Task: estimate the ML-r²SCAN result for ZrNb5 in Cmmm, no. 65.
Answer: reflectance at 633 nm 58 %

Task: estimate the ML-r²SCAN result for Ta2NbRh3 in Pmma.
Answer: reflectance at 633 nm 59 %

Q: What does ML-r²SCAN give for Ru2RhAg3 in P4/mmm, no. 123?
A: The reflectance at 633 nm is 73 %.

Task: estimate the ML-r²SCAN result for Ta4Ni6C3N2 in Immm, no. 71.
Answer: reflectance at 633 nm 51 %

Q: What does ML-r²SCAN give for Y4TlIn4Ir2Rh2 in Fmm2, no. 42?
A: The reflectance at 633 nm is 51 %.

Task: estimate the ML-r²SCAN result for MgGa3 in Pm-3m, no. 221.
Answer: reflectance at 633 nm 90 %

Q: What does ML-r²SCAN give for Ba2Cu3AuTe4 in P-4m2, no. 115?
A: The reflectance at 633 nm is 36 %.

Task: estimate the ML-r²SCAN result for CaErFe2Ge2 in P4mm, no. 99.
Answer: reflectance at 633 nm 49 %

Q: What does ML-r²SCAN give for Sr6Be3Zn9In8Pd4 in P4mm, no. 99?
A: The reflectance at 633 nm is 68 %.

Task: estimate the ML-r²SCAN result for Pd2ZrIn in Fm-3m, no. 225.
Answer: reflectance at 633 nm 41 %

Q: What does ML-r²SCAN give for Zr8SiP3Rh20 in Pbam?
A: The reflectance at 633 nm is 54 %.

Q: What does ML-r²SCAN give for Ti6Sn2Se in P-62m, no. 189?
A: The reflectance at 633 nm is 55 %.